Estimates from a network trained on simulations.

ML-r²SCAN+rVV10 gives TiHfSrTaOx glass (Ti:Hf:Sr:Ta = 50:29:14:7) (remark: a learned potential made the glass) a density ρ of 6.0 g/cm³. ML-r²SCAN predicts that non-crystalline Cu–Ta–Hf (41 at.% Cu, 38 at.% Ta and 21 at.% Hf) (remark: a learned potential made the glass) has a density ρ of 13.5 g/cm³. ML-r²SCAN+rVV10 gives ScAlCaOx glass (Sc:Al:Ca = 38:34:28) (remark: a learned potential made the glass) a density ρ of 3.3 g/cm³. ML-r²SCAN+rVV10 predicts that Si-Al-O-N glass (cation ratio Si:Al = 72:28, N/(N+O) = 0.52) (remark: a learned potential made the glass) has a density ρ of 2.9 g/cm³. ML-r²SCAN+rVV10 gives Ge–Sb–Se–S glass (22 at.% Ge, 39 at.% Sb, 15 at.% Se and 24 at.% S) (remark: a learned potential made the glass) a density ρ of 4.9 g/cm³. ML-r²SCAN+rVV10 gives amorphous Se39P13Ge8Te40 (remark: a learned potential made the glass) a density ρ of 4.7 g/cm³. ML-r²SCAN predicts that non-crystalline W–Mg–Al (49 at.% W, 42 at.% Mg and 9 at.% Al) (remark: a learned potential made the glass) has a density ρ of 9.2 g/cm³. ML-r²SCAN+rVV10 predicts that amorphous Si56Co37In7 oxide (remark: a learned potential made the glass) has a density ρ of 3.3 g/cm³. ML-r²SCAN+rVV10 predicts that amorphous Mo50Sc30La20 oxide (remark: a learned potential made the glass) has a density ρ of 5.2 g/cm³. ML-r²SCAN+rVV10 gives SiPBTiOx glass (Si:P:B:Ti = 71:12:9:8) (remark: a learned potential made the glass) a density ρ of 2.3 g/cm³. ML-r²SCAN predicts that Co–B–P glass (59 at.% Co, 15 at.% B and 26 at.% P) (remark: a learned potential made the glass) has a density ρ of 7.2 g/cm³. ML-r²SCAN+rVV10 gives SiLaAlOx glass (Si:La:Al = 75:19:6) (remark: a learned potential made the glass) a density ρ of 3.2 g/cm³.